Estimates from a network trained on simulations for real and hypothetical materials (not simulated directly)

- Ca2FeO3Br [No. 129], temperature: 300 K: ML-r²SCAN+U isotope-pure lattice thermal conductivity (LTC) 4 W/(m·K)
- Hg2GeS4 [No. 121], temperature: 300 K: ML-r²SCAN+rVV10 isotope-pure lattice thermal conductivity (LTC) 0.7 W/(m·K)
- AgScGa2Te4 [No. 82], temperature: 300 K: ML-r²SCAN+rVV10 isotope-pure lattice thermal conductivity (LTC) 1.0 W/(m·K)
- CaGa2O4 [Cmc21]: ML-r²SCAN Tr(κL)/3 of the isotopically pure material at 300 K (BTE, r2SCAN functional) 3 W/(m·K)